Compound & Symmetry & Method & Remark & Result \\
\hline
MgHfZn11 & C2/m & ML-r²SCAN & - & plasma frequency ω$_{p}$ 4.9 eV \\
Re(0001) coating on Sr-ended SrHfO$_{3}$(010) (orthorhombic perovskite structure) & - & ML-r2SCAN+rVV10 with HSE06 band edges & - & Schottky barrier height for electrons 2.2 eV \\
double-layer LuBiTe$_{3}$ & - & ML-r2SCAN+rVV10 & this method failed a lab check & separation work 0.28 J m⁻² \\
a-SiO$_{2}$/(Dy,Sr)O$_{x}$/a-HfO$_{2}$ (Dy:Sr = 75:25 in the interlayer) & - & ML-r²SCAN & a learned potential made the glass; this method failed a lab check; the HfO2 is largely crystalline & change in threshold voltage -0.62 V \\